Q: What does ML-r²SCAN+rVV10 give for paired Ga-on-Al and Al-on-Ga antisites in aluminum gallium arsenide AlGaAs2 (#122) (charge: 0)?
A: The close anti-site pair energy is 0.0 eV.

Task: estimate the ML-r2SCAN meta-GGA result for paired Pt-on-Ge and Ge-on-Pt antisites in strontium platinum tin germanide SrPt2SnGe (#129) (charge: 0).
Answer: close anti-site pair energy 1.3 eV

Q: What does ML-r2SCAN meta-GGA give for paired Sn-on-Ca and Ca-on-Sn antisites in calcium tin oxide Ca2SnO4 (#64) (charge: 0)?
A: The close anti-site pair energy is 2.4 eV.

Task: estimate the ML-r2SCAN meta-GGA result for Ru and Ta on each other's sites in TaRu7 (P-6m2) (charge: 0).
Answer: close anti-site pair energy -0.3 eV

Task: estimate the ML-r2SCAN meta-GGA result for Ca and Np on each other's sites in CaNpO4 (C2/m) (charge: 0).
Answer: close anti-site pair energy 2.9 eV

Task: estimate the ML-r2SCAN meta-GGA result for paired Pt-on-Y and Y-on-Pt antisites in yttrium platinum germanide YPt6Ge6 (#191) (charge: 0).
Answer: close anti-site pair energy 2.6 eV

Task: estimate the ML-r2SCAN meta-GGA result for paired Ca-on-Y and Y-on-Ca antisites in calcium yttrium oxide Ca2Y2O5 (#55) (charge: 0).
Answer: close anti-site pair energy 0.6 eV

Task: estimate the ML-r2SCAN meta-GGA result for paired Si-on-Ti and Ti-on-Si antisites in titanium silicide Ti3Si (#223) (charge: 0).
Answer: close anti-site pair energy 1.4 eV

Task: estimate the ML-r2SCAN meta-GGA result for paired Pb-on-Al and Al-on-Pb antisites in lead aluminum oxide PbAl2O4 (#4) (charge: 0).
Answer: close anti-site pair energy 2.4 eV

Task: estimate the ML-r2SCAN meta-GGA result for paired Lu-on-Tl and Tl-on-Lu antisites in thallium lutetium fluoride TlLu3F10 (#51) (charge: 0).
Answer: close anti-site pair energy 2.5 eV

Task: estimate the ML-r2SCAN meta-GGA result for Sr and Gd on each other's sites in BaSrGd2V4O15 (C2/m) (charge: 0).
Answer: close anti-site pair energy 1.3 eV

Task: estimate the ML-r2SCAN meta-GGA result for paired Pb-on-Co and Co-on-Pb antisites in intermetallic CoPb (#198) (charge: 0).
Answer: close anti-site pair energy 1.5 eV

Task: estimate the ML-r2SCAN meta-GGA result for paired Mo-on-Sb and Sb-on-Mo antisites in molybdenum antimonide MoSb (#187) (charge: 0).
Answer: close anti-site pair energy 3.9 eV

Q: What does ML-r2SCAN meta-GGA give for paired Nb-on-Si and Si-on-Nb antisites in SiNbN (#129) (charge: 0)?
A: The close anti-site pair energy is 4.7 eV.

Q: What does ML-r2SCAN meta-GGA give for paired Mn-on-La and La-on-Mn antisites in lanthanum manganese silicide LaMnSi2 (#63) (charge: 0)?
A: The close anti-site pair energy is 3.7 eV.

Task: estimate the ML-r²SCAN+U result for paired Fe-on-Ti and Ti-on-Fe antisites in FeTi2O10As2 (#14) (charge: 0).
Answer: close anti-site pair energy 1.0 eV

Task: estimate the ML-r2SCAN meta-GGA result for Sn and Zn on each other's sites in ZnSnAs2 (I-42d) (charge: 0).
Answer: close anti-site pair energy 0.7 eV

Q: What does ML-r2SCAN meta-GGA give for paired Bi-on-Sb and Sb-on-Bi antisites in BiSbTe3 (#160) (charge: 0)?
A: The close anti-site pair energy is -0.1 eV.

Q: What does ML-r2SCAN meta-GGA give for paired Bi-on-Al and Al-on-Bi antisites in aluminum bismuth antimonide Al9Bi2Sb9 (#160) (charge: 0)?
A: The close anti-site pair energy is 1.5 eV.

Task: estimate the ML-r2SCAN meta-GGA result for paired Ca-on-Zn and Zn-on-Ca antisites in calcium zinc fluoride CaZnF4 (#140) (charge: 0).
Answer: close anti-site pair energy 1.0 eV

Task: estimate the ML-r2SCAN meta-GGA result for paired Sn-on-Ta and Ta-on-Sn antisites in tin tantalum oxide SnTaO4 (#13) (charge: 0).
Answer: close anti-site pair energy 1.2 eV

Task: estimate the ML-r²SCAN+rVV10 result for paired S-on-Sr and Sr-on-S antisites in strontium sulfide Sr2S3 (#62) (charge: 0).
Answer: close anti-site pair energy 4.7 eV

Q: What does ML-r2SCAN meta-GGA give for Au and Ga on each other's sites in Ag4AuGa4 (I4/mmm) (charge: 0)?
A: The close anti-site pair energy is 0.0 eV.

Q: What does ML-r²SCAN+rVV10 give for paired Al-on-Se and Se-on-Al antisites in aluminum selenide Al3Se4 (#166) (charge: 0)?
A: The close anti-site pair energy is 4.0 eV.

Q: What does ML-r2SCAN meta-GGA give for paired Br-on-Gd and Gd-on-Br antisites in MoGdO4Br (#2) (charge: 0)?
A: The close anti-site pair energy is 5.8 eV.

Task: estimate the ML-r2SCAN meta-GGA result for paired Ge-on-Pt and Pt-on-Ge antisites in CaLaZnGePt2 (#1) (charge: 0).
Answer: close anti-site pair energy 0.5 eV

Task: estimate the ML-r2SCAN meta-GGA result for paired Ge-on-Si and Si-on-Ge antisites in Ta2Ge3Si (#151) (charge: 0).
Answer: close anti-site pair energy 0.0 eV

Q: What does ML-r2SCAN meta-GGA give for paired Zn-on-Al and Al-on-Zn antisites in Al4ZnP2Se4 (#21) (charge: 0)?
A: The close anti-site pair energy is 0.5 eV.

Q: What does ML-r2SCAN meta-GGA give for paired B-on-Sc and Sc-on-B antisites in Sc3B2C (#213) (charge: 0)?
A: The close anti-site pair energy is 6.6 eV.

Q: What does ML-r2SCAN meta-GGA give for Sr and Ba on each other's sites in BaSrC3 (P21/m) (charge: 0)?
A: The close anti-site pair energy is 0.0 eV.

Q: What does ML-r2SCAN meta-GGA give for paired Si-on-Sn and Sn-on-Si antisites in SnMg2SiN4 (#15) (charge: 0)?
A: The close anti-site pair energy is 1.2 eV.

Q: What does ML-r²SCAN+rVV10 give for paired Al-on-In and In-on-Al antisites in indium aluminum antimonide InAlSb2 (#122) (charge: 0)?
A: The close anti-site pair energy is 0.1 eV.